None of the values below was calculated or measured; each is a machine-learned estimate of what the named method would yield. Some random noise has been added.

For the vacancy-centred Be2V cluster in diamond cubic Si (Fd-3m) with Ru at an interstitial site attached, the neutral-interstitial binding energy expected from ML-estimated hybrid DFT (HSE06) is 2.7 eV.
Property: interstitial-to-cluster binding energy; system: one Zn atom in an interstitial position added to the GaV cluster in α-Ge (remark: all defects neutral); ML-estimated hybrid DFT (HSE06) value: about 4.33 eV.
For a system consisting of a complex of a P substitutional on Si and interstitial vanadium in zinc-blende Si0.5Ge0.5 (long-range-ordered alloy), the ML-estimated hybrid DFT (HSE06) binding energy Eb (neutral pair from neutral constituents, positive means attraction) is 0.6 eV.
Property: pairing energy (neutral pair from neutral constituents, energy released on pairing); system: interstitial Au next to interstitial O in diamond-cubic Ge (Fd-3m); ML-estimated hybrid DFT (HSE06) value: about 0.8 eV.
In the ML-estimated hybrid DFT (HSE06) description of the complex formed by a substitutional Li impurity and Nb at an interstitial site in Si-I, the association energy for neutral defects (positive if bound) is 2.7 eV.
For a substitutional beryllium impurity at the silicon site next to a substitutional iron impurity at the germanium site in zincblende SiGe (modeled as an ordered alloy), the binding energy (positive if they attract) (between neutral defects) at the ML-estimated hybrid DFT (HSE06) level of theory is 0.70 eV.
Note on La on Si's site next to interstitial Li in diamond cubic Si (Fd-3m): E_b (neutral pair from neutral constituents, positive means attraction) with ML-estimated hybrid DFT (HSE06) is 2.0 eV.
Entry for tungsten in an interstitial position neighboring scandium in an interstitial position in diamond cubic Si (Fd-3m): ML-estimated hybrid DFT (HSE06) E_bind (neutral defects, isolated defects minus complex) = about 0.8 eV.
Q: What is the ML-estimated hybrid DFT (HSE06) association energy (neutral defects, energy released on pairing) for a sodium interstitial defect complexed with substitutional gallium in α-germanium? A: 1.4 eV.
When interstitial Mo trapped by a complex of one vacancy and two C on adjoining lattice sites in Ge is treated with ML-estimated hybrid DFT (HSE06), the neutral-interstitial binding energy is 4.42 eV.
The predicted total binding energy for a vacancy whose nearest neighbours include one Zn and one C in Si-I (remark: all defects neutral), using ML-estimated hybrid DFT (HSE06), is about 1.92 eV.
The ML-estimated hybrid DFT (HSE06) data give the binding energy of the added interstitial for the complex formed when a single H interstitial joins the Te4V complex in diamond-cubic Ge (Fd-3m) (remark: all defects neutral) as 1.0 eV.
